Surrogate-model predictions

- tetragonal V3B2 (110) on top of tetragonal AgLaOS (102): surrogate r2SCAN+rVV10 (remark: this method failed a lab check: work of separation) interface separation energy 2.69 J m⁻²
- tetragonal Ni2B (101) on top of orthorhombic InBr (010): surrogate r2SCAN+rVV10 (remark: this method failed a lab check: work of separation) interface separation energy 1.3 J m⁻²
- rhombohedral RbTmS2 (0001) on top of orthorhombic PbCl2 (001): surrogate r2SCAN+rVV10 interface separation energy 0.27 J m⁻²
- rhombohedral IrF3 (10-14) on top of orthorhombic KNbO3 (010): surrogate r2SCAN+rVV10 interface separation energy 2.3 J m⁻²
- Pm-3n V3Sb(100) on I4/mmm TiGa3(001): surrogate r2SCAN+rVV10 interface separation energy 3.18 J m⁻²
- P63/mmc MnAs(10-10) on Cmcm ZrSi2(021): surrogate r2SCAN+rVV10 interface separation energy 1.86 J m⁻²
- monoclinic AlWO4 (20-1) on top of tetragonal AgAlSe2 (101): surrogate r2SCAN+rVV10 interface separation energy 0.95 J m⁻²
- cubic LaRh2 (100) on top of tetragonal BaO2 (001): surrogate r2SCAN+rVV10 (remark: this method failed a lab check: work of separation) interface separation energy 2.92 J m⁻²
- TiSi2 (010) (Cmcm) on top of orthorhombic Ta5B6 (010): surrogate r2SCAN+rVV10 interface separation energy 4.7 J m⁻²
- hexagonal Hf (0001) on top of orthorhombic Ta5B6 (010): surrogate r2SCAN+rVV10 interface separation energy 5.55 J m⁻²
- F-43m HfPdSn(110) on F-43m ZnTe(100): surrogate r2SCAN+rVV10 interface separation energy 1.24 J m⁻²
- β-Mo2N (100) on top of bcc Li (110): surrogate r2SCAN+rVV10 interface separation energy 2.11 J m⁻²
- B2 TbMg (110) on top of orthorhombic Fe3Al2Si4 (021): surrogate r2SCAN+rVV10 interface separation energy 2.7 J m⁻²
- bcc Mo (110) on top of trigonal BeF2 (10-11): surrogate r2SCAN+rVV10 (remark: this method failed a lab check: work of separation) interface separation energy 0.8 J m⁻²
- I4/m Hf5Te4(110) on P42/mnm GeO2(100): surrogate r2SCAN+rVV10 (remark: this method failed a lab check: work of separation) interface separation energy 1.18 J m⁻²
- CrB-type TaB (001) on top of Td-WTe2 (001): surrogate r2SCAN+rVV10 interface separation energy 1.27 J m⁻²